Predictions of a model fitted to DFT for real and hypothetical materials.

ML-DD-RSH-CAM gives a Co-on-Al substitution (Co_Al) in orthorhombic Ba3AlSb3 [Cmce] (remark: further charges may be stable) an E(0/+) - E_VBM of 0.01 eV.

ML-HSE06 with spin–orbit coupling predicts that Al0.0625Ga0.9375As/In0.3125Al0.6875P on InP(001) (remark: this method failed a lab check) has a CBM of In0.3125Al0.6875P relative to Al0.0625Ga0.9375As of 0.24 eV.

ML-DFT-r2SCAN gives orthorhombic La4Y4RuO13 [Pnma] an enthalpy of formation of -3.47 eV per atom.

ML-r²SCAN+rVV10 with HSE06 band edges gives Au (001) on A-type sesquioxide-structured La2O3 (0001) a Schottky barrier Φ_n of 3.03 eV.

ML-B3LYP predicts that cubic Sb2Mg2O7 [Fd-3m] has an estimated E_gap of 3.55 eV.

ML-r²SCAN+rVV10 with HSE06 band edges predicts that Pm-3n V3Sn(100) on Fm-3m MgO(100), fit 2 (remark: this method failed a lab check) has a Schottky barrier Φ_n of 2.46 eV.

ML-DFT-r2SCAN gives LaIr5 on CdSe(0001) an interfacial energy of -0.73 J/m2.

ML-DFT-r2SCAN predicts that the (100) surface plane of orthorhombic Sr4Y4O11 [Pnma] has a surface energy γ of 1.05 J/m2.

ML-r²SCAN+rVV10 with HSE06 band edges predicts that Rh (001) on Al2O3 (100) (β-gallia type) has a Schottky barrier Φ_n of 2.91 eV.

ML-r²SCAN+rVV10 with HSE06 band edges gives a hexagonal CdS (10-10)/trigonal BaMg2Sb2 (0001) heterostructure a VBM of CdS relative to BaMg2Sb2 of -1.39 eV.

ML-r²SCAN+rVV10 predicts that tetragonal ordered Hg0.5Cd0.5Sn0.5Ge0.5As2 [I-4] has an enthalpy of formation of -0.07 eV per atom.

ML-r²SCAN with HSE06 band edges predicts that Lu/O-terminated diamond (001) (remark: this method failed a lab check) has a Schottky barrier Φ_n of 3.71 eV.

ML-r²SCAN+rVV10 predicts that amorphous Si94B6 oxynitride with 19% N (remark: a learned potential made the glass) has an energy of formation from the elements of -2.50 eV per atom.

ML-r²SCAN+U+rVV10 and HSE06 predicts that InUBr6 [R-3] has a high-frequency dielectric constant of 4.52.

an ML model of a dielectric-dependent hybrid with spin–orbit coupling predicts that the β-Al0.5In0.25Ga1.25O3/β-AlInxGa1−xO3 (x = 0.5) heterojunction on β-Ga2O3(001) (remark: this method failed a lab check) has a VBM of β-Al0.5In0.25Ga1.25O3 relative to β-AlIn0.5Ga0.5O3 of 0.03 eV.

ML-r²SCAN with HSE06 band edges predicts that TiC/β-Ga2O3 (-201) (remark: this method failed a lab check) has a Schottky barrier Φ_n of -0.31 eV.

ML-r²SCAN+D3 gives Al9Sb33Se48S10 glass (at.%) (remark: a learned potential made the glass) an estimated E_g excluding tail states of 1.62 eV.

ML-r²SCANh predicts that monoclinic SiAg4W6O20 [C2] has a static ε_r of 21.0.

ML-r²SCAN+rVV10 with HSE06 band edges predicts that the Bi2Te3 monolayer/NiAl (110) interface (remark: this method failed a lab check) has a Schottky barrier Φ_n of -0.73 eV.

ML-r²SCAN+rVV10 gives hexagonal BaAlO(BO3) [P-6] a hole mass of 4.1 m_0.

ML-HSE06 with spin–orbit coupling predicts that the Hg0.1875Zn0.3125Mg0.5S/GaP heterojunction on Al0.1875Ga0.8125P(001) (remark: this method failed a lab check) has a VBM of Hg0.1875Zn0.3125Mg0.5S relative to GaP of -1.13 eV.

ML-DFT-HSE06 predicts that NaCoBO3 [P63] (remark: without LO-TO splitting) has a highest-frequency Γ mode without LO–TO splitting of 1315 1/cm.

ML-r²SCAN with HSE06 band edges gives an As-on-Sb substitution (As_Sb) in cubic YNiSb [F-43m] (in the growth that favours it most) (remark: further charges may be stable) a defect formation energy E^f for a mid-gap Fermi level of 0.38 eV.

ML-DFT-r2SCAN predicts that the (10-10) surface plane of hexagonal Y3CuSnS7 [P63] (from the bulk band edges) has an ionisation energy of 5.85 eV.